Machine-learning estimates, not calculations

- 3C-SiC, tellurium–chlorine complex (Te_Si–Cl_i): surrogate DFT-HSE06 (remark: shallow levels aren't counted) E_CBM - E(+3/+1) 1.25 eV
- monoclinic HfO2, manganese–phosphorus complex (Mn_Hf–P_Hf): ML-DFT-HSE06 (remark: shallow levels aren't counted) E_CBM - E(+1/0) 4.04 eV